AlTaO4 (Pnc2); ML-r2SCAN; static permittivity 20.9
Ba2LaTaS6 (P1); ML-r2SCAN; static permittivity 33.2
YAsSe3 (P2_1/m); ML-r2SCAN and r2SCAN+rVV10; static permittivity 19.0
AmZrCuBiO8 (P-1); ML-r2SCAN; static permittivity 21.2
Ba2CaMnFe2F14 (P2_1/c); ML-r2SCAN+U and HSE06; static permittivity 10.1
nickel orthotitanate (Imma); ML-r2SCAN+U, with HSE06's ε∞; static permittivity 29.9
sodium disilicate (I4_1); ML-r2SCAN; static permittivity 4.82
Ag6TaVS8 (P-4m2); ML-r2SCAN; static permittivity 5.27
K2V2Si4S7O7 (Cc); ML-r2SCAN and HSE06; static permittivity 6.48
Na2CdI4 (I-42m); ML-r2SCAN and r2SCAN+rVV10; static permittivity 5.58
Cu(NH3)2Br (C2/c); ML-r2SCAN; static permittivity 5.78
barium metavanadate (Pmc2_1); ML-r2SCAN and HSE06; static permittivity 22.6
GdYBi4Cl2O8 (Pnma); ML-r2SCAN; static permittivity 26.6
K3Sr3GaP4 (P6_3mc); ML-r2SCAN and r2SCAN+rVV10; static permittivity 12.4
YZn2Cu2O5 (C2); ML-r2SCANh; static permittivity 13.5
Tl5WF9 (Pmc2_1); ML-r2SCAN; static permittivity 17.6
Li2Gd3ZnO7 (P1); ML-r2SCAN and HSE06; static permittivity 18.5
CsTlSe2 (I4/mcm); ML-r2SCAN and r2SCAN+rVV10; static permittivity 10.4
LiY2SbO6 (P2_1/c); ML-r2SCANh; static permittivity 16.9
CaMgBeCl6 (P2_13); ML-r2SCAN; static permittivity 5.91
LiTaCoIn (F-43m); ML-r2SCAN and r2SCAN+rVV10; static permittivity 37.3
Ho2ZnS4 (Cm); ML-r2SCAN; static permittivity 13.9
K4BeP2 (R-3m); ML-r2SCAN and r2SCAN+rVV10; static permittivity 7.5
NbAgSe4S2 (P1); ML-r2SCAN and r2SCAN+rVV10; static permittivity 9.5
ZnMnBr6 (C2/m); ML-r2SCAN+U and HSE06; static permittivity 10.7
CsCrP2Se6S (P21); ML-r2SCANh; static permittivity 7.8
NaCuTe2 (P2_1/c); ML-HSEsol; static permittivity 16.6
Cs4(CN)Br3 (Aem2); ML-r2SCAN; static permittivity 6.6
Bi6W2O15 (Ccc2); ML-r2SCAN; static permittivity 47.5
CaCdMnF6 (P42nm); ML-r2SCAN+U+rVV10 and HSE06; static permittivity 6.8
Ni3ZnIrO6 (C2/c); ML-PBEsol+U; static permittivity 16.3
Fr4Pu2Zn12Cd3O23 (P2_1); ML-r2SCAN; static permittivity 12.0